Estimates for ideal, clean interfaces

When bcc potassium(100) with a hexagonal niobium diboride (0001) overlayer is calculated with estimated r²SCAN+rVV10, the work of separation is 1.46 J/m².

We ran estimated r²SCAN+rVV10 on Fm-3m Pd(110) on Pmn21 AgCd2GaS4(100) (remark: this method failed a lab check: work of separation) and found that its work of separation is 2.12 J/m².

We ran estimated r²SCAN+rVV10 on orthorhombic potassium niobate (010) with a hexagonal Nb2AlC(0001) overlayer (remark: this method failed a lab check: work of separation) and found that its work of separation is 2.18 J/m².

We ran estimated r²SCAN+rVV10 on rhombohedral bismuth ferrite (11-20) with a cubic LaRu2(110) overlayer (remark: this method failed a lab check: work of separation) and found that its work of separation is 3.16 J/m².

We ran estimated r²SCAN+rVV10 on rhodium(111) on palladium monosilicide (011) (remark: this method has passed no lab check, and failed one on pairs that react) and found that its work of separation is 3.92 J/m².

When orthorhombic lanthanum gallate (100) with a trigonal SrMg2Bi2(10-11) overlayer is calculated with estimated r²SCAN+rVV10, the work of separation is 1.27 J/m².

When Cmcm TaB(001) on Pm-3m NbIr3(110) is calculated with estimated r²SCAN+rVV10, the work of separation is 5.17 J/m².

When cubic tin telluride (100) with an orthorhombic nickel monosilicide (111) overlayer is calculated with estimated r²SCAN+rVV10 (remark: this method failed a lab check: work of separation), the work of separation is 1.68 J/m².